Machine-learning estimates (not calculations)

We ran ML-r2SCAN on a learned potential's paths on Tl vacancy migration in Ti₇Bi₄Tl₄ (space group C2/m) (path: the easiest) and found that its migration barrier is 0.67 eV. When the TaCo₂Te₃ bilayer is calculated with ML-r2SCAN+rVV10 (remark: this method failed a lab check), the work of separation is 0.346 J/m². We ran ML-r2SCAN+rVV10 on amorphous titanium calcium oxide (Ca/(Ti+Ca) = 0.13) (remark: a learned potential made the glass) and found that its density is 3.82 g/cm³. We ran ML-r²SCAN on SnTaSi₂O₇ (space group C2) and found that its hole mass is 12.4 m_e. When CuIn₃Se₅ (space group P1) is calculated with ML-HSE, the estimated band gap is 1.20 eV. When an isolated Ga impurity in elemental ruthenium (space group Fm-3m) is calculated with ML-r²SCAN, the heat of solution from its element is -0.33 eV. We ran ML-r2SCAN with HSE06 band edges on the HfGa₂/GaAs(110) interface (remark: this method failed a lab check) and found that its electron barrier is 0.48 eV. When an isolated Zn impurity in titanium (space group P6₃/mmc) is calculated with ML-r²SCAN, the heat of solution from its element is -0.25 eV. We ran ML-r²SCAN on Ra2ZnWO6 (space group Fm-3m) (at 300 K) and found that its isotopically pure lattice thermal conductivity is 4.2 W/(m K). When the Ir(001)–NbB(111) (CrB type) interface is calculated with ML-r2SCAN+rVV10 (remark: this method failed a lab check), the work of separation is 5.62 J/m². When a-Ge–Si–Te–Se (40 at.% Ge, 16 at.% Si, 18 at.% Te and 26 at.% Se) is calculated with ML-r2SCAN+D3 (remark: a learned potential made the glass), the estimated gap without tail states is 1.25 eV. When Cu₆Hg₁₈RhF₄₄ (space group P-1) is calculated with ML-r²SCAN, the estimated band gap is 0.00 eV. When NaMgTiTaO₆ (space group R3) is calculated with ML-HSE, the estimated band gap is 5.10 eV. When Zr₃Ni₁₄Mo₂P₁₄ (space group P2₁/c) is calculated with ML-r²SCAN, the resistivity at 300 K is 91 μΩ cm. We ran ML-r2SCAN+rVV10 on Y₉InH₁₂W₃O₃₀ (space group P-1) and found that its energy of formation is -2.59 eV per atom. When the CrOI bilayer is calculated with ML-r2SCAN+rVV10 (remark: this method failed a lab check), the work of separation is 0.265 J/m².